# Properties predicted by machine learning for known or invented materials

[ML-r2SCAN with HSE06 band edges] columbite-type ZnV₂O₆, antisite vanadium on the zinc sublattice (remark: further charges may be stable): E(1-/0) - E_VBM = 2.91 eV
[ML-r2SCAN+rVV10 with HSE06 band edges] Cs₂HgSnSe₄ (space group P2/c), N_Se center (remark: further charges may be stable): E(1-/0) - E_VBM = 1.21 eV